Machine-learning estimates, not calculations

formula, functional, remark, W_sep [J m⁻²]
BaZnOS(011) [Cmcm]/MnTe(0001) [P63/mmc] interface, ML-r2SCAN+rVV10, -, 0.68
I4/mmm VNi3(001) on Pna21 CdP2(010), ML-r2SCAN+rVV10, this method failed a lab check: work of separation, 2.73
I-42d CuBS2(110) on Cmcm InI(111), ML-r2SCAN+rVV10, -, 0.27
Ni3Se2(10-11) [R32]/InBi(001) [P4/nmm] interface, ML-r2SCAN+rVV10, -, 0.57
Cu(111) [Fm-3m]/MoC(10-10) [P-6m2] interface, ML-r2SCAN+rVV10, -, 3.68
P63mc AlN(10-10) on C2/m MnPS3(001), ML-r2SCAN+rVV10, -, 0.61
Na(110) [Im-3m]/CsCuO(100) [Cmcm] interface, ML-r2SCAN+rVV10, this method failed a lab check: work of separation, 0.49
CoAl(110) on Y2Si2O7(110) (thortveitite structure), ML-r2SCAN+rVV10, this method failed a lab check: a work of adhesion's change between two substrates, 1.03
TiB2(0001) [P6/mmm]/Ti2GaN(10-11) [P63/mmc] interface, ML-r2SCAN+rVV10, -, 4.64
La(001) bonded to CeO2(110), ML-r2SCAN+rVV10, this method failed a lab check: a work of adhesion's change between two substrates, 2.33
TiSi2(111) [Fddd]/MgPd(110) [Pm-3m] interface, ML-r2SCAN+rVV10, -, 2.38
P63mc GaN(11-20) on Fm-3m LuN(100), ML-r2SCAN+rVV10, -, 1.14
P63/mmc PtSb(10-10) on Pm-3m PrHg(100), ML-r2SCAN+rVV10, -, 2.33
ThN(100) [Fm-3m]/KBrO3(11-20) [R3m] interface, ML-r2SCAN+rVV10, this method failed a lab check: work of separation, 6.47
I4/mmm ZrAl3(101) on Pn-3m Cu2O(110), ML-r2SCAN+rVV10, this method failed a lab check: work of separation, 2.92
YPt3(100) [Pm-3m]/GaAs(110) [F-43m] interface, ML-r2SCAN+rVV10, this method failed a lab check: work of separation, 3
Ru(10-10) [P63/mmc]/ScRh3(110) [Pm-3m] interface, ML-r2SCAN+rVV10, -, 4.6
TiO2(112) [I41/amd]/GeO2(100) [P42/mnm] interface, ML-r2SCAN+rVV10, -, 0.44
Sr2TiO4(001) [I4/mmm]/KZnF3(100) [Pm-3m] interface, ML-r2SCAN+rVV10, -, 2.13
Ir3Si(110) [I4/mcm]/Cu(111) [Fm-3m] interface, ML-r2SCAN+rVV10, -, 4.12
NbN(10-11) [P-6m2]/LaCuOS(001) [P4/nmm] interface, ML-r2SCAN+rVV10, this method failed a lab check: work of separation, 2.73
YB2(10-11) [P6/mmm]/LaSe(100) [Fm-3m] interface, ML-r2SCAN+rVV10, -, 1.31
R-3m BaGeF6(01-12) on Fm-3m Li2S(110), ML-r2SCAN+rVV10, -, 0.6
P4/mbm V3B2(100) on C2/m Nb6C5(11-1), ML-r2SCAN+rVV10, -, 4.73